Estimated by a model fitted to DFT

the interface between Sr(111) and YB6(111) was studied in estimated r2SCAN+rVV10 (remark: this method has passed no lab check, and failed one on pairs that react), where its work of separation W_sep equals 1.32 J m-2.